{"formula": "glassy Te₀.₇₉Ge₀.₂₁", "xc": "an ML model of a learned potential", "density [g/cm³]": 5.4}
{"formula": "glassy Ga₀.₅₈Se₀.₂₇Ge₀.₁₃S₀.₀₂", "xc": "an ML model of a learned potential", "density [g/cm³]": 4.7}